Surrogate-model predictions for possibly hypothetical materials (not calculations):

ML-r2SCAN meta-GGA run on Ti₂Pd/AlGaSb₂ (110) metal-semiconductor junction finished: interface energy = 0.41 J/m²